Calculated results with some random noise added

We ran approximate HSE06 on a Ga_Zr substitution next to nitrogen on the oxygen site in monoclinic ZrO2 in P21/c and found that its +2/-2 level below the conduction band minimum is 2.66 eV.